Approximate values: calculated results with some random noise added.

Approximate r²SCAN ΔE_m for 3D migration for Co_i diffusion in diamond-cubic C (neutral, unpaired electrons: 1): 0.3 eV.
For the φ_Bp of orthorhombic PtSi (011)/tetragonal TlInSe2 (110) (remark: this method failed a lab check: a barrier's change between two metals on one substrate), approximate r2SCAN+rVV10 with HSE06 band edges yields 1.45 eV.
Within the approximate r²SCAN approximation, the work of separation with slabs frozen at the interface geometry for the crystalline V3Ru–Al2O3 interface, with 2 interfacial O atoms per nm² (remark: a learned potential made the glass) takes the value 2.12 J/m².
Approximate r²SCAN predicts the solute segregation energy at the strongest trapping site for C dissolved in Cu at 700 K to be about -0.90 eV.
Approximate r²SCAN puts the interface segregation energy E_seg with respect to bulk Si for B substituting for Ge or Si at the Ge/Si(001) heterointerface (0.84×10¹⁴ cm⁻²) at -0.30 eV.
The value we adopt for the approximate r2SCAN with HSE06 band edges φ_Bn of Al on a CdZnTe2 (110) substrate (remark: this method failed a lab check: a barrier's change between two contacts on one III–V crystal; this method failed a lab check: a barrier's change between two nitrides or other such compounds on Si or Ge) is 1.02 eV.
Approximate r²SCAN | Be in place of Al, Ga or In at the interface of In0.5Al0.5P on In0.5Ga0.5P(001) (1.55×10¹⁴ per cm²) | energy change on moving the impurity from the main interface site to the Ga site in the bulk of In0.5Ga0.5P | about 0.0 eV
Within the approximate r²SCAN approximation, the upper limit of the migration energy for three-dimensional diffusion for Br migration by the interstitial mechanism in GaN (P63mc, wurtzite, charge +1) (remark: In r2SCAN a form with the displaced host atom further from the guest, or the host further rearranged, lies up to 0.2 eV below the lowest compact form) takes the value about 1.54 eV.
Q: What is the approximate r²SCAN association energy for (Ga_Mg–V_Mg)³⁻ formed from Ga_Mg⁻ + V_Mg²⁻ (> 0 is attractive) for Ga on Mg's site next to a vacancy of Mg in MgO (Fm-3m)? A: about -0.68 eV.
The (0/-) charge transition level above the VBM that approximate HSE assigns to the beryllium-fluorine pair (Be_Si–F_i) in 4H-SiC (P6_3mc, #186) (remark: Be_Si–F_i can rearrange into a lower defect) is 1.13 eV.
The approximate HSE value of the association energy for neutral pair from neutral constituents (> 0 is attractive) for the arsenic-tellurium pair (As_Ga–Te_As) in zincblende GaAs (F-43m, #216) is 0.51 eV.
The (+/0) charge transition level above the VBM for S on P's site next to Si on In's site in zinc-blende InP (F-43m) (remark: at or just beyond a band edge in HSE06), according to approximate r²SCAN, is 0.83 eV.
Modelling the carbon-fluorine pair (C_i–F_i) in 4H-SiC (P6_3mc, #186) (remark: the host may rearrange around C_i–F_i(+3); the host may rearrange around C_i–F_i(+1)) with approximate HSE, one finds that the (3+/+) charge transition level above the VBM is about 0.94 eV.
Approximate r2SCAN+rVV10 with HSE06 band edges valence band offset ΔE_v (positive if lower in In2S3) for I4/mmm Sr2TiO4(001) on I41/amd In2S3(001): -1.12 eV.
